| Compound | Symmetry | Case | Method | Migration barrier [eV] |
|---|---|---|---|---|
| Cu₂MgIn | Pmn2₁, no. 31 | Cu interstitial migration, path: the easiest | ML-r2SCAN on a learned potential's paths | 0.1 |
| Y6NiSi2S14 | P3 | Y migration by the interstitial mechanism, charge: 1, path: the easiest | ML-r2SCAN on a learned potential's paths | 1.6 |
| TiGe₂ | Fddd, no. 70 | Ge interstitial migration, path: the easiest | ML-r2SCAN on a learned potential's paths | 0.0 |
| LiMn₂AgF₆ | R3, no. 146 | Mn vacancy (V_Mn) diffusion, ion charge: 2, path: the easiest | ML-r2SCAN on a learned potential's paths | 0.8 |
| Eu₄MoP₂I₆O₉ | Cc, no. 9 | I vacancy (V_I) diffusion, ion charge: -1, path: the easiest | ML-r2SCAN+rVV10 on a learned potential's paths | 0.6 |
| SrSc2TiS6 | P21/c | S migration by the interstitial mechanism, path: the easiest | ML-r2SCAN+rVV10 on a learned potential's paths | 0.6 |
| BaZn₂Ti₂O₇ | Imm2, no. 44 | Ba vacancy (V_Ba) diffusion, ion charge: 3, path: the easiest | ML-r2SCAN on a learned potential's paths | 3.0 |
| Ta₅HfN₅ | C2/m, no. 12 | N vacancy (V_N) diffusion, path: the easiest | ML-r2SCAN on a learned potential's paths | 3.0 |
| Zr₂ScSiIr | P4/mbm, no. 127 | Si interstitial migration, path: the easiest | ML-r2SCAN on a learned potential's paths | 1.3 |
| KCoMnTe2 | Cc | K migration by the interstitial mechanism, charge: 1, path: the easiest | ML-r2SCAN on a learned potential's paths | 0.1 |
| K₂Fe₂SnSi₅O₁₆ | P1, no. 1 | Si vacancy (V_Si) diffusion, ion charge: 2, path: the easiest | ML-HSE06 on a learned potential's paths | 2.1 |
| CaNb₂O₄ | P2₁/c, no. 14 | Ca vacancy (V_Ca) diffusion, ion charge: 2, path: the easiest | ML-r2SCAN+U on a learned potential's paths | 1.0 |
| SnO₂ | P4₂/mnm, no. 136 | O vacancy (V_O) diffusion, ion charge: -2, path: the easiest | ML-r2SCAN on a learned potential's paths | 1.4 |
| InTaO₄ | P2/c, no. 13 | In vacancy (V_In) diffusion, ion charge: 3, path: the easiest | ML-HSE06 on a learned potential's paths | 2.3 |
| In₃Si₂O₈Cl | C2/c, no. 15 | In vacancy (V_In) diffusion, ion charge: 3, path: the easiest | ML-HSE06 on a learned potential's paths | 1.8 |
| TmFeCo | P6̄2m, no. 189 | Tm vacancy (V_Tm) diffusion, path: the easiest | ML-r2SCAN on a learned potential's paths | 1.1 |
| AlHf₂TaN₄ | P6₃mc, no. 186 | N vacancy (V_N) diffusion, path: the easiest | ML-r2SCAN on a learned potential's paths | 2.8 |
| SrCO₃ | Pnma, no. 62 | Sr interstitial migration, ion charge: 2, path: the easiest | ML-r2SCAN on a learned potential's paths | 0.6 |
| SrMoO₄ | I4₁/a, no. 88 | Sr interstitial migration, ion charge: 2, path: the easiest | ML-HSE06 on a learned potential's paths | 0.4 |
| AuIn₄ | Ccce, no. 68 | In vacancy (V_In) diffusion, path: the easiest | ML-r2SCAN on a learned potential's paths | 0.3 |
| MgCu₇Te₈ | F4̄3m, no. 216 | Te interstitial migration, path: the easiest | ML-r2SCAN+rVV10 on a learned potential's paths | 0.3 |
| Fr₂NaIBr₂ | P1̄, no. 2 | Na vacancy (V_Na) diffusion, ion charge: 1, path: the easiest | ML-HSE06 on a learned potential's paths | 0.4 |
| Ba₃Zn₂(BO₃)₃F | Pnma, no. 62 | Ba vacancy (V_Ba) diffusion, ion charge: 1, path: the easiest | ML-r2SCAN on a learned potential's paths | 1.3 |
| FeO₂ | C2/c, no. 15 | O vacancy (V_O) diffusion, ion charge: -2, path: the easiest | ML-HSE06 on a learned potential's paths | 0.9 |